Estimated by a model fitted to DFT

Na at an Al site paired with a H interstitial in wurtzite AlN (space group P63mc) was studied in ML-HSE06, where its binding energy (positive if they attract) (Na_Al(-2) + H_i(-1) → Na_Al–H_i(-3)) equals -0.74 eV. A complex of Ti occupying one Mg site and one Ge atom in place of a host Mg atom at nearest-neighbour separation in rock-salt MgO was studied in ML-estimated HSE06, where its pair binding energy for a Fermi level at the valence band's top equals -1.57 eV.